Estimated by a model fitted to DFT

fluorite CeO2, 1NN complex of C substituting for Ce with La at a site normally held by Ce; surrogate HSE06 (remark: shallow levels aren't counted); ε(+3/+2) referenced to the valence band edge: 0.41 eV
alpha-Al2O3, Cl at an O site paired with interstitial O; surrogate HSE06; binding energy with the Fermi level at mid-gap: 1.16 eV
monoclinic HfO2, chromium interstitial next to an extra, interstitial hydrogen atom; ML-estimated HSE06; binding energy (Fermi level at the host's own trapped hole's level): -0.68 eV
zinc-blende SiGe [F-43m], complex of a Mg atom occupying a Si site and a Ni interstitial, an ordered alloy; ML-estimated HSE06; binding energy (attraction positive) for Mg_Si(0) + Ni_i(0) → Mg_Si–Ni_i(0): 0.92 eV
Si3N4, Sb atom at an interstitial site in charge state -1, β-phase; estimated r2SCAN; diffusion barrier: 0.32 eV
rhombohedral LaAlO3, Ti_La substitution next to a H interstitial; ML-HSE06; binding energy associated with Ti_La(+1) + H_i(+1) → Ti_La–H_i(+2): 0.6 eV
bixbyite In2O3, first-neighbour pair formed by the Hf-on-In substitution and P at a site normally held by In; surrogate HSE06 (remark: shallow levels aren't counted); ε(+3/+1) referenced to the valence band edge: 2.24 eV
wurtzite GaN [P63mc], Li on the Ga site beside a La atom occupying a Ga site; ML-predicted HSE06; association energy for La_Ga(0) + Li_Ga(0) → La_Ga–Li_Ga(0): 0.93 eV
diamond cubic Si, Cl interstitial beside a Pt_Si substitution; surrogate HSE06; neutral complex dissociation energy: 1.46 eV
crystalline InGaZnO4, with Ga and Zn ordered in rows, Zn atom occupying a Ga site beside Ba substituting for Zn; estimated HSE06; binding energy for Ba_Zn(0) + Zn_Ga(-1) → Ba_Zn–Zn_Ga(-1): 0.07 eV
CdTe [F-43m], migration of interstitial Ta, zinc-blende, charge +1; surrogate r2SCAN; migration energy: 1.01 eV
beta-Ga2O3 [C2/m], Ca_Ga-Mo_Ga complex; surrogate HSE06 (remark: shallow levels aren't counted); energy of the 0/-1 transition above the valence band top: 3.61 eV